{"compound": "TaAlO4", "space_group": "P2/c, monoclinic", "system": "aluminum vacancy diffusion, ion charge: 3, path: the easiest", "method": "ML-r2SCAN on a learned potential's paths", "migration barrier [eV]": 2.31}
{"compound": "UZnBa2O6", "space_group": "Fm-3m, cubic", "system": "Zn_i diffusion, ion charge: 2, path: the easiest", "method": "ML-r2SCAN on a learned potential's paths", "migration barrier [eV]": 0.44}
{"compound": "MnSi2", "space_group": "I4/mcm", "system": "Mn migration by the vacancy mechanism, path: the easiest", "method": "ML-r2SCAN on a learned potential's paths", "migration barrier [eV]": 2.21}
{"compound": "CaNi4O8", "space_group": "R-3m", "system": "O migration by the vacancy mechanism, charge: -2, path: the easiest", "method": "ML-r2SCAN+U on a learned potential's paths", "migration barrier [eV]": 1.60}
{"compound": "CrCuO4", "space_group": "Pna21, orthorhombic", "system": "oxygen vacancy diffusion, ion charge: -2, path: the easiest", "method": "ML-r2SCAN on a learned potential's paths", "migration barrier [eV]": 0.69}
{"compound": "PtV3", "space_group": "Pm-3n, cubic", "system": "interstitial vanadium diffusion, path: the easiest", "method": "ML-r2SCAN on a learned potential's paths", "migration barrier [eV]": 0.25}
{"compound": "CsNaOs2O8", "space_group": "P-3m1", "system": "Cs migration by the vacancy mechanism, charge: 3, path: the easiest", "method": "ML-HSE06 on a learned potential's paths", "migration barrier [eV]": 0.81}
{"compound": "Co4FeTa", "space_group": "P4/mmm, tetragonal", "system": "Fe_i diffusion, path: the easiest", "method": "ML-r2SCAN on a learned potential's paths", "migration barrier [eV]": 0.68}
{"compound": "CoZn2TiHf", "space_group": "Ima2, orthorhombic", "system": "zinc vacancy diffusion, path: the easiest", "method": "ML-r2SCAN on a learned potential's paths", "migration barrier [eV]": 0.60}
{"compound": "ScLaSr2O5", "space_group": "C2/c, monoclinic", "system": "scandium vacancy diffusion, ion charge: 2, path: the easiest", "method": "ML-r2SCAN on a learned potential's paths", "migration barrier [eV]": 2.45}
{"compound": "WMgBa2O6", "space_group": "P21/c, monoclinic", "system": "Mg_i diffusion, ion charge: 2, path: the easiest", "method": "ML-HSE06 on a learned potential's paths", "migration barrier [eV]": 0.74}
{"compound": "Ir3Zr2Si5", "space_group": "Ibam, orthorhombic", "system": "Zr_i diffusion, path: the easiest", "method": "ML-r2SCAN on a learned potential's paths", "migration barrier [eV]": 1.31}
{"compound": "SnHfO3", "space_group": "Pnma, orthorhombic", "system": "tin vacancy diffusion, ion charge: 3, path: the easiest", "method": "ML-HSE06 on a learned potential's paths", "migration barrier [eV]": 1.97}
{"compound": "Zr2EuP2", "space_group": "P63/mmc, hexagonal", "system": "europium vacancy diffusion, path: the easiest", "method": "ML-r2SCAN+rVV10 on a learned potential's paths", "migration barrier [eV]": 1.73}
{"compound": "LiGe2Mo2WO10", "space_group": "C2, monoclinic", "system": "O_i diffusion, path: the easiest", "method": "ML-r2SCAN+U on a learned potential's paths", "migration barrier [eV]": 1.01}
{"compound": "triclinic CaGe2O5", "system": "calcium vacancy diffusion, ion charge: 2, path: the easiest", "method": "ML-HSE06 on a learned potential's paths", "migration barrier [eV]": 3.22}